# Output of a DFT surrogate for materials that may not exist

Within ML-HSE06 hybrid DFT, Rb2PdI6O18 in R-3, No. 148 is found to have an estimated E_gap of 3.45 eV.
Within ML-r2SCAN meta-GGA, BaYSi4N7 in P63mc (remark: without LO-TO splitting) is found to have a top zone-centre optical mode of 1062 cm⁻¹.
Within an ML model of a dielectric-dependent hybrid + spin-orbit coupling, La0.5Bi0.5Al0.25Sc0.75O3/La0.5Bi0.5GaO3 (substrate: LaAl0.5Ga0.5O3(001)) (remark: this method failed a lab check) is found to have a ΔEv (La0.5Bi0.5Al0.25Sc0.75O3 relative to La0.5Bi0.5GaO3) of 0.28 eV.
Within ML-r²SCAN+rVV10, Cu(001) on TaB(101) (CrB structure) (remark: this method failed a lab check) is found to have an interfacial work of separation of 3.68 J/m2.
a two-layer MnBi2Se4 slab was studied in ML-r²SCAN+rVV10 (remark: this method failed a lab check), where its work of adhesion equals 0.296 J/m2.
a-As32Y7Te29S32 was studied in ML-r²SCAN with HSE06's shift (remark: a learned potential made the glass; this method failed a lab check), where its estimated Tauc-plot optical bandgap equals 1.05 eV.
amorphous Ga50As50 oxynitride with 20% N was studied in ML-HSE06 hybrid DFT (remark: a learned potential made the glass), where its estimated E_gap (incl. tail states) equals 3.54 eV.
Substitutional N on the S site (N_S) in AZTS (Ag2ZnSnS4) in I-42m, No. 121 was studied in ML-r²SCAN with HSE06 band edges (remark: further charges may be stable), where its transition level ε(−/0) measured from the VBM equals 0.75 eV.
Ta(110) on CaWO4(112) (scheelite structure) was studied in ML-r²SCAN+rVV10 with HSE06 band edges, where its n-type Schottky barrier equals 1.12 eV.
PbZr0.25Ti0.75O3/LaScO3 (substrate: NdScO3(001)) was studied in an ML model of a dielectric-dependent hybrid + spin-orbit coupling (remark: this method failed a lab check), where its ΔEc (LaScO3 relative to PbZr0.25Ti0.75O3) equals 2.77 eV.
Within ML-r2SCAN meta-GGA, amorphous Ti16Se60Cu24 (remark: a learned potential made the glass) is found to have a static relative permittivity εr of 17.7.
Within ML-r2SCAN meta-GGA, the (150) face of TiHf2N4 in Cmc21, No. 36 is found to have a vacuum work function of 4.70 eV.